Approximate values from a learned model (not calculations)

Calculations on non-crystalline Si0.52La0.48O1.76 with ML-r²SCAN (remark: a learned potential made the glass) yield a predicted bandgap with tail states of 4.55 eV.

With ML-r2SCAN+D3, we obtain for amorphous As20Si23Ga18S39 (remark: a learned potential made the glass) a predicted energy gap excluding band tails of 1.90 eV.

Calculations on non-crystalline silicon aluminum titanium oxynitride (Si0.91Al0.05Ti0.04O1.05N0.617) with ML-HSE06 (remark: a learned potential made the glass) yield a predicted bandgap with tail states of 3.38 eV.

Calculations on amorphous Si63Sc37 oxide with ML-r²SCAN (remark: a learned potential made the glass) yield a predicted bandgap with tail states of 4.31 eV.